A fitted model's guesses for known or invented materials (not first-principles results)

We ran ML-r2SCAN+rVV10 on K2CdCl4 (I4/mmm, No. 139) and found that its vibrational contribution to the free energy at 100 K is 13.9 meV/atom.
We ran ML-r²SCAN on K3BaTc3O15 (Pnma, No. 62) and found that its vibrational contribution to the free energy at 100 K is 59.2 meV/atom.
When CaHfSiP4O15 (Cc) is calculated with ML-r²SCAN, the vibrational contribution to the free energy at 100 K is 95.6 meV/atom.
We ran ML-r²SCAN on CeAg3F7 (Cm, No. 8) and found that its vibrational contribution to the free energy at 100 K is 28.1 meV/atom.
We ran ML-r2SCAN+rVV10 on CsLiBr2 (C2/c, No. 15) and found that its vibrational contribution to the free energy at 100 K is 13.5 meV/atom.
We ran ML-r2SCAN+rVV10 on DyPSe4 (I222, No. 23) and found that its vibrational contribution to the free energy at 100 K is 24.7 meV/atom.
When Rb3Ca8Cd3Br18Cl7 (P3) is calculated with ML-r2SCAN+rVV10, the vibrational contribution to the free energy at 100 K is 13.9 meV/atom.
When Mg11Mo12O48 (C2/m) is calculated with ML-r2SCAN+U, the vibrational contribution to the free energy at 100 K is 72.6 meV/atom.
We ran ML-r2SCAN+rVV10 on Ca4TiAs4 (P42/nmc) and found that its vibrational contribution to the free energy at 100 K is 26.6 meV/atom.
We ran ML-r²SCAN on Ca2Si5N8 (Pmn21) and found that its vibrational contribution to the free energy at 100 K is 99.9 meV/atom.
We ran ML-r²SCAN on K3Y3MnZn2O9 (P-1, No. 2) and found that its vibrational contribution to the free energy at 100 K is 48.8 meV/atom.
We ran ML-r2SCAN+rVV10 on NaAlSe2 (Fddd, No. 70) and found that its vibrational contribution to the free energy at 100 K is 26.7 meV/atom.
When Rb2Cu2BaS4 (C2/m, No. 12) is calculated with ML-r²SCAN, the vibrational contribution to the free energy at 100 K is 20.4 meV/atom.
When Mg4MnZn10Ag6 (Cm) is calculated with ML-r²SCAN, the vibrational contribution to the free energy at 100 K is 19.1 meV/atom.
When Ca2Ni4SiP3 (P4mm, No. 99) is calculated with ML-r2SCAN+rVV10, the vibrational contribution to the free energy at 100 K is 40.8 meV/atom.
We ran ML-r²SCAN on Zr2Sn (I4/mmm, No. 139) and found that its vibrational contribution to the free energy at 100 K is 21.9 meV/atom.
When Y2IrO6 (P21/c, No. 14) is calculated with ML-r²SCAN, the vibrational contribution to the free energy at 100 K is 63.0 meV/atom.
When NaCoSb (P4/nmm, No. 129) is calculated with ML-r²SCAN, the vibrational contribution to the free energy at 100 K is 22.0 meV/atom.
We ran ML-r²SCAN on PrVO4 (I41/a) and found that its vibrational contribution to the free energy at 100 K is 68.1 meV/atom.
When CaAgP (P63/mmc) is calculated with ML-r2SCAN+rVV10, the vibrational contribution to the free energy at 100 K is 24.4 meV/atom.
When CaZnH4 (Cmcm, No. 63) is calculated with ML-r²SCAN, the vibrational contribution to the free energy at 100 K is 133.6 meV/atom.
When RbNdTe2 (P-4m2) is calculated with ML-r2SCAN+rVV10, the vibrational contribution to the free energy at 100 K is 5.6 meV/atom.
We ran ML-r²SCAN on CuCdZn2Se4 (P63/mcm, No. 193) and found that its vibrational contribution to the free energy at 100 K is 18.3 meV/atom.
When BaDy2NiO5 (Imm2, No. 44) is calculated with ML-r2SCAN+U, the vibrational contribution to the free energy at 100 K is 48.9 meV/atom.